Machine-learning estimates for known or invented materials (not simulated directly)

Calculations on Ca<sub>2</sub>Ir<sub>3</sub>MgSb<sub>4</sub> (P-4m2, #115) with ML-r2SCAN meta-GGA yield an average imaginary part of the interband relative permittivity (800–2500 nm) of 27.2.

Calculations on CaGa<sub>2</sub>NiB<sub>2</sub>Pt<sub>5</sub> (I4mm, #107) with ML-r2SCAN meta-GGA yield an average imaginary part of the interband relative permittivity (800–2500 nm) of 36.8.

With ML-r2SCAN meta-GGA, we obtain for TaWIr<sub>6</sub> (P-6m2, #187) an average imaginary part of the interband relative permittivity (800–2500 nm) of 29.7.

With ML-r2SCAN meta-GGA, we obtain for La<sub>3</sub>Au<sub>6</sub>In<sub>5</sub> (Immm, #71) an average imaginary part of the interband relative permittivity (800–2500 nm) of 45.5.

With ML-r2SCAN meta-GGA, we obtain for Ba3Pt8Ga (R3m) an average imaginary part of the interband relative permittivity (800–2500 nm) of 24.5.

With ML-r2SCAN meta-GGA, we obtain for Rh<sub>6</sub>CuSb (P4/mmm, #123) an average imaginary part of the interband relative permittivity (800–2500 nm) of 68.9.

With ML-r2SCAN meta-GGA, we obtain for Y<sub>2</sub>Ir<sub>3</sub>Ag<sub>4</sub> (Cmce, #64) an average imaginary part of the interband relative permittivity (800–2500 nm) of 43.5.

Calculations on NbSc<sub>6</sub>In (P4/mmm, #123) with ML-r2SCAN meta-GGA yield an average imaginary part of the interband relative permittivity (800–2500 nm) of 40.9.

Calculations on CrMn<sub>2</sub>InN (P4/mmm, #123) with ML-r2SCAN meta-GGA yield an average imaginary part of the interband relative permittivity (800–2500 nm) of 27.6.

With ML-r2SCAN meta-GGA, we obtain for La<sub>2</sub>Pd<sub>4</sub>AsP<sub>3</sub> (P-4m2, #115) an average imaginary part of the interband relative permittivity (800–2500 nm) of 29.6.

Calculations on Ba<sub>2</sub>LaSe<sub>3</sub> (Cmm2, #35) with ML-r2SCAN+rVV10 yield an average imaginary part of the interband relative permittivity (800–2500 nm) of 2.4.

Calculations on LaCu<sub>6</sub>O<sub>8</sub>I (Fm-3m, #225) with ML-r2SCAN meta-GGA yield an average imaginary part of the interband relative permittivity (800–2500 nm) of 6.0.

With ML-r2SCAN meta-GGA, we obtain for Zr3Ag2B4 (Amm2) an average imaginary part of the interband relative permittivity (800–2500 nm) of 27.4.

With ML-r2SCAN meta-GGA, we obtain for BaCu<sub>2</sub>Y (R-3m, #166) an average imaginary part of the interband relative permittivity (800–2500 nm) of 30.1.

Calculations on PtAsSe (P2<sub>1</sub>3, #198) with ML-r2SCAN meta-GGA yield an average imaginary part of the interband relative permittivity (800–2500 nm) of 24.5.

Calculations on Y<sub>3</sub>Ga (Immm, #71) with ML-r2SCAN meta-GGA yield an average imaginary part of the interband relative permittivity (800–2500 nm) of 28.3.

With ML-r2SCAN meta-GGA, we obtain for TiTaW<sub>4</sub> (Cmmm, #65) an average imaginary part of the interband relative permittivity (800–2500 nm) of 35.8.

Calculations on La<sub>2</sub>Sn<sub>2</sub>Ga (C2/m, #12) with ML-r2SCAN meta-GGA yield an average imaginary part of the interband relative permittivity (800–2500 nm) of 28.8.

With ML-r2SCAN meta-GGA, we obtain for MgRh<sub>6</sub>AlAs<sub>3</sub> (P-6m2, #187) an average imaginary part of the interband relative permittivity (800–2500 nm) of 32.9.

Calculations on Ho<sub>6</sub>U<sub>2</sub>Nb<sub>9</sub>AlSi<sub>15</sub> (R-3, #148) with ML-r2SCAN meta-GGA yield an average imaginary part of the interband relative permittivity (800–2500 nm) of 34.4.

Calculations on Sr2YZn2 (P4/mmm) with ML-r2SCAN meta-GGA yield an average imaginary part of the interband relative permittivity (800–2500 nm) of 33.8.

Calculations on Ba<sub>3</sub>Ni<sub>4</sub>Si<sub>4</sub> (I-43m, #217) with ML-r2SCAN meta-GGA yield an average imaginary part of the interband relative permittivity (800–2500 nm) of 25.8.

With ML-r2SCAN meta-GGA, we obtain for YSc<sub>2</sub>Au<sub>3</sub> (P4/mmm, #123) an average imaginary part of the interband relative permittivity (800–2500 nm) of 25.7.

With ML-r2SCAN meta-GGA, we obtain for YFeCoB<sub>2</sub> (I-4m2, #119) an average imaginary part of the interband relative permittivity (800–2500 nm) of 31.8.